Estimates, from a fitted model

For each compound: ML-estimated bandgap [eV]; ML-estimated formation enthalpy [eV per atom]; ML-estimated θ_D [K]; ML-estimated thermal conductivity [W/m·K]; ML-estimated low-frequency dielectric constant
Na2In8Hg3TeSe15 | 1.45 -0.61 162 0.85 12.8
Gd0.99Eu0.01H3O3 | 5.72 -2.09 392 3.16 13.5
CsLiSe | 3.23 -1.39 189 1.00 8.6
FeCoMo3O8 | 1.08 -1.85 447 4.36 14.3
Al5Si2.97Hf0.03N | 0.96 -0.24 517 8.7 22.0
PrInSe3 | 1.20 -1.43 218 0.81 20.7
GaSbTeO6 | 3.94 -1.60 388 3.60 15.4
Cd9In4Si6Se21S6 | 2.39 -0.70 204 0.84 10.4